These calculated values have been blurred a little, so none is exact

GaN, As–Li defect pair (As_N–Li_Ga)
functional: approximate HSE06 hybrid DFT
remark: As_N–Li_Ga can rearrange into a lower defect
(-/2-) CTL above the VBM: 1.94 eV

ferroelectric orthorhombic HfO2, Al–Ta defect pair (Al_Hf–Ta_Hf)
functional: approximate HSE06 hybrid DFT
remark: some electrons of Al_Hf–Ta_Hf(-4) may be the host's own; Al_Hf–Ta_Hf(-4) may not be converged; some electrons of Ta_Hf(-3) may be the host's own
pairing energy (energy cost of separating the pair) for (Al_Hf–Ta_Hf)[4-] from Al_Hf[-] + Ta_Hf[3-]: -0.47 eV

rhombohedral perovskite AlLaO3, F–N defect pair (F_O–N_O)
functional: approximate HSE06 hybrid DFT
pairing energy (energy cost of separating the pair) for neutral pair from neutral constituents: 3.59 eV

4H-SiC, Ga–Si defect pair (Ga_Si–Si_C)
functional: approximate HSE06 hybrid DFT
remark: Ga_Si–Si_C(+1) can rearrange into a lower defect; Ga_Si–Si_C can rearrange into a lower defect
(+/0) CTL below the CBM: 2.95 eV

bixbyite In2O3 (Ia-3), O vacancy
functional: approximate HSE06 hybrid DFT
remark: at or just beyond a band edge in HSE06
(+/0) CTL above the VBM: 2.56 eV

monoclinic Ga2O3, Fe–Ge defect pair (Fe_Ga–Ge_Ga)
functional: approximate HSE06 hybrid DFT
pairing energy (energy cost of separating the pair) for (Fe_Ga–Ge_Ga)[+] from Fe_Ga[0] + Ge_Ga[+]: -0.12 eV

α-Al2O3 (R-3c), Ca on Al's site next to Mg on Al's site
functional: approximate HSE06 hybrid DFT
remark: the host may rearrange around Ca_Al–Mg_Al(+1)
pairing energy (energy cost of separating the pair) for (Ca_Al–Mg_Al)[+] from Ca_Al[+] + Mg_Al[0]: 0.76 eV

cubic BAs (F-43m), Si–vacancy defect pair (Si_As–V_B)
functional: approximate HSE06 hybrid DFT
remark: at or just beyond a band edge in HSE06
(+/0) CTL above the VBM: 0.47 eV